Machine-learning estimates for possibly hypothetical materials (not first-principles results)

According to ML-G0W0 with spin-orbit coupling, ThPo2 in P-3m1 has a predicted band gap of 1.60 eV.
At the ML-HSE06 with spin-orbit coupling level, LiCuMgSe2 in P3m1 shows a predicted band gap of 1.89 eV.
At the ML-G0W0 with spin-orbit coupling level, Be3Ti2O7 in Ccce shows a predicted band gap of 4.63 eV.
According to ML-HSE06, Eu3P2H4 in C2/m has a predicted band gap of 0.14 eV.
According to ML-GW (G0W0 from HSE06), SrCa2Cu6Te3P6 in Cc has a predicted band gap of 0.75 eV.
At the ML-HSE06 level, TiO(CO3) in Pbca shows a predicted band gap of 3.97 eV.
At the ML-HSE06 level, Cs2CuMnCl6 in P1 shows a predicted band gap of 1.96 eV.
According to ML-HSE06, Ir3GaZn in P4mm has a predicted band gap of 0.00 eV.
According to ML-HSE06, Li6Nd(BO3)3 in P21/c (remark: 4f levels left out) has a predicted band gap of 6.59 eV.
At the ML-HSE06 level, Rb2Y4Cu3SbO11 in P2_1 shows a predicted band gap of 3.38 eV.
According to ML-HSE06, Y3TbAg4Sn4 in P-43m (remark: 4f levels left out) has a predicted band gap of 0.00 eV.
According to ML-HSE06, Ga2Ge2O7 in C2/c has a predicted band gap of 4.76 eV.
According to ML-HSE06, Co2ZnB2 in Cmmm has a predicted band gap of 0.00 eV.
At the ML-HSE06+D3 level, YGa3AsSe6 in Pnma shows a predicted band gap of 1.37 eV.
According to ML-HSE06, Ti11Nb2CuTe4S2 in Pm has a predicted band gap of 0.00 eV.
At the ML-PBE0 level, CaLuCrO4 in Pnma shows a predicted band gap of 5.08 eV.
According to ML-HSE06, Cs2NiO3 in Cmce has a predicted band gap of 2.26 eV.
According to ML-HSE06, Sr2Ga2AgGe4Ru in R3m has a predicted band gap of 0.00 eV.
At the ML-HSE06 level, K4Rb3Mg3SbCl16 in P-1 shows a predicted band gap of 4.51 eV.
At the ML-GW (G0W0 from r2SCAN) level, GdMoO4Br in P-1 shows a predicted band gap of 4.34 eV.
According to ML-HSE06, SrLa12Al2TcF24 in P1 has a predicted band gap of 0.75 eV.
At the ML-HSE06 level, BeIn4As4S in Pmn2_1 shows a predicted band gap of 0.85 eV.
According to ML-HSE06, La2BiGaO6 in R-3 has a predicted band gap of 3.95 eV.
At the ML-G0W0 with spin-orbit coupling level, SrIn2P2 in P6_3/mmc shows a predicted band gap of 1.06 eV.
At the ML-HSE06 level, GdAcV2O8 in I-4m2 shows a predicted band gap of 4.67 eV.
At the ML-evGW0 level, Ti8Tl8Te7O21 in P2_1 shows a predicted band gap of 1.88 eV.
According to ML-HSE06, Rb4BrCl3 in P4/mmm has a predicted band gap of 5.81 eV.
At the ML-HSE06 level, GeSF2 in Pnna shows a predicted band gap of 4.41 eV.
At the ML-HSE06 level, NaCeP2O7 in Pnma shows a predicted band gap of 4.69 eV.
According to ML-HSE06, LaPr3ErGa3O12 in P2_1 (remark: 4f levels left out) has a predicted band gap of 5.78 eV.
At the ML-HSE06 level, RaSiSe3 in P-1 shows a predicted band gap of 2.88 eV.
At the ML-HSE06 level, Sc2MgGeP4 in P2_1 shows a predicted band gap of 0.52 eV.